Surrogate-model predictions

titanium ditelluride (0001) on top of cadmium fluoride (111)
functional: estimated r2SCAN+rVV10
remark: this method failed a lab check: work of separation
work of separation: 0.38 J/m²

SmRh(110) on top of AlInAs2(001) [zincblende (100)]
functional: estimated r2SCAN+rVV10
remark: this method failed a lab check: work of separation
work of separation: 1.83 J/m²

hafnium(0001) on top of La10Si8O3(10-10)
functional: estimated r2SCAN+rVV10
work of separation: 2.72 J/m²

molybdenum disilicide (110) with a chromium(110) overlayer
functional: estimated r2SCAN+rVV10
remark: this method has passed no lab check, and failed one on pairs that react
work of separation: 4.49 J/m²

HoHg(100) on top of Zr3GeO8(001)
functional: estimated r2SCAN+rVV10
remark: this method failed a lab check: work of separation
work of separation: 3.62 J/m²

beryllium telluride (110) on top of SrGd2O4(001)
functional: estimated r2SCAN+rVV10
work of separation: 0.79 J/m²

tantalum nitride (10-11) [P-6m2] on top of zinc selenide (110)
functional: estimated r2SCAN+rVV10
remark: this method failed a lab check: work of separation
work of separation: 2.38 J/m²

ditungsten boride (101) on top of LaRu2(100)
functional: estimated r2SCAN+rVV10
work of separation: 4.35 J/m²

PtSn(10-11) on top of Th2N2Te(103)
functional: estimated r2SCAN+rVV10
remark: this method failed a lab check: work of separation
work of separation: 1.52 J/m²

hafnium nitride (100) on top of chromium dioxide (100)
functional: estimated r2SCAN+rVV10
work of separation: 3.54 J/m²

Pnma PtSi(011) on C2/m Ca3V2O8(100)
functional: estimated r2SCAN+rVV10
remark: this method failed a lab check: work of separation
work of separation: 1.7 J/m²

palladium(110) on top of Nb3Se4(11-20)
functional: estimated r2SCAN+rVV10
work of separation: 1.83 J/m²

zinc thioaluminate (110) on top of cubic zirconia(110)
functional: estimated r2SCAN+rVV10
work of separation: 0.87 J/m²

niobium phosphide (001) on top of AlInP2(100) [zincblende (110)]
functional: estimated r2SCAN+rVV10
remark: this method failed a lab check: work of separation
work of separation: 2.77 J/m²

copper(111) on top of LiAlSi(110)
functional: estimated r2SCAN+rVV10
remark: this method failed a lab check: work of separation
work of separation: 2.31 J/m²

copper(110) on top of vanadium monoboride (010)
functional: estimated r2SCAN+rVV10
work of separation: 3.92 J/m²